ML-r2SCAN with HSE06 band edges gives AlN(101̄0) contacted by TiZn₃ (remark: this method failed a lab check) an n-type SBH of 2.46 eV.